These calculated values have been blurred a little, so none is exact.

Here the work of interfacial separation for a film of TiC (100) [Fm$\bar{3}$m] on ZrSi$_{2}$ (021) [Cmcm] is given by approximate r2SCAN+rVV10 as about 2.29 J/m^2.
Question: For Rh (111) bonded to CaO (110) (remark: this method failed a lab check: a work of adhesion's change between two substrates), what is the work of separation (WoS) in approximate r2SCAN+rVV10? Answer: 2.1 J/m^2.
Our approximate r2SCAN+rVV10 estimate of the work of interfacial separation for a film of BN (110) [F$\bar{4}$3m] on SrBiO$_{3}$ (10$\bar{1}$) [P2$_{1}$/c] is about 1.7 J/m^2.
The work of interfacial separation for a film of PtSn (10$\bar{1}$1) [P6$_{3}$/mmc] on TiN (100) [Fm$\bar{3}$m], according to approximate r2SCAN+rVV10, is about 2.0 J/m^2.
The predicted work of interfacial separation for a film of WSi$_{2}$ (001) [I4/mmm] on GdSb (100) [Fm$\bar{3}$m], using approximate r2SCAN+rVV10, is about 2.14 J/m^2.
With exchange and correlation described by approximate r2SCAN+rVV10, the work of interfacial separation for a film of Sc$_{3}$InN (100) [Pm$\bar{3}$m] on Ag$_{2}$SeO$_{4}$ (001) [Fddd] (remark: this method failed a lab check: work of separation) is about 5.2 J/m^2.
Within the approximate r2SCAN+rVV10 approximation, the work of interfacial separation for a film of TiO$_{2}$ (101) [I4$_{1}$/amd] on CdSe (110) [F$\bar{4}$3m] takes the value 0.6 J/m^2.
The approximate r2SCAN+rVV10 functional places the work of interfacial separation for a film of Cu$_{3}$Al (100) [Pmmn] on Ho$_{2}$O$_{2}$Se (0001) [P$\bar{3}$m1] (remark: this method failed a lab check: work of separation) at about 1.01 J/m^2.
Based on approximate r2SCAN+rVV10, the work of interfacial separation for a film of MgTiO$_{3}$ (10$\bar{1}$4) [R$\bar{3}$] on Dy$_{2}$O$_{3}$ (110) [Ia$\bar{3}$] is estimated at about 1.53 J/m^2.
The entry for Pm-3m ThTe(100) on Cmcm HfTe5(010) records the approximate r2SCAN+rVV10 work of interfacial separation as 3.0 J/m^2.
Approximate r2SCAN+rVV10 puts the work of interfacial separation for a film of TaC (100) [Fm$\bar{3}$m] on WN (10$\bar{1}$0) [P$\bar{6}$m2] at about 1.16 J/m^2.
Modelling a film of Nb$_{5}$Si$_{3}$ (110) [I4/mcm] on Ag (111) [Fm$\bar{3}$m] with approximate r2SCAN+rVV10, one finds that the work of interfacial separation is about 2.24 J/m^2.
If approximate r2SCAN+rVV10 is used for a film of Y$_{3}$TaO$_{7}$ (010) [C222$_{1}$] on C (100) [Fd$\bar{3}$m], the resulting work of interfacial separation is about 2.34 J/m^2.
The approximate r2SCAN+rVV10 work of interfacial separation for Pnma LaLuO3(100) on F-43m BAs(110) is 1.07 J/m^2.
